## monoclinic Ga<sub>2</sub>MgB<sub>4</sub>O<sub>10</sub> (P2<sub>1</sub>/c)
ML-DFT-r2SCAN results
modulus of elasticity in tension: 255 GPa